A fitted model's guesses

With ML-r2SCAN, we obtain for the Fr4V2Te3Se3(0001) surface in #162 an ionization potential of 3.2 eV. Calculations on Ga5Cu8Ag5RuRh in #164 with ML-r2SCAN yield a bulk modulus B0 of 137 GPa. With ML-r2SCAN with HSE06's shift, we obtain for (ZrO2)0.658(Al2O3)0.174(Ta2O5)0.168 glass (remark: a learned potential made the glass; this method failed a lab check) a predicted optical band gap Eg from the Tauc plot of 5.0 eV. Calculations on the BAs(001)–HfRh interface with ML-r2SCAN yield an interface energy of 0.5 J/m². Calculations on MgSc2ZrO6 in #156 (evaluated at temperature T = 300 K) with ML-r2SCAN yield a κL (isotopically pure) of 8 W/(m·K). With ML-r2SCAN, we obtain for Si2Ta2SbAs in #99 an enthalpy of formation of -0.4 eV atom⁻¹. With ML-r2SCAN, we obtain for Fe2Al2Si3 in #2 a bulk modulus B0 of 149 GPa. Calculations on a thulium substitutional on manganese in Li2MnGeSe4 in #121 (optimal growth conditions for forming the defect) with ML-r2SCAN with HSE06 band edges (remark: further charges may be stable) yield a midgap formation energy of 1.3 eV. Calculations on a carbon substitutional on bismuth in Bi3Ga5O12 in #230 with ML-r2SCAN with HSE06 band edges (remark: further charges may be stable) yield a donor level (+/0) above Ev of 2.3 eV. Calculations on Si26Se44S30 glass with ML-r2SCAN+rVV10 (remark: a learned potential made the glass) yield a formation energy per atom of -0.4 eV atom⁻¹. Calculations on GeY2Te4 in #25 with ML-r2SCAN+rVV10 yield a bulk modulus B0 of 36 GPa. With ML-B3LYP, we obtain for Zr2PbO6 in #162 a static relative permittivity of 29.